Surrogate-model predictions

Fd-3m YNi2(110) on P3121 AlAsO4(01-12) / ML-r2SCAN+rVV10 (remark: this method failed a lab check: work of separation) / work of separation (WoS): 3.08 J m⁻²
Hf(0001)/VSi-terminated V₃Si(001) / ML-r2SCAN+rVV10 (remark: this method has passed no lab check, and failed one on pairs that react) / interfacial cleavage energy: 4.29 J m⁻²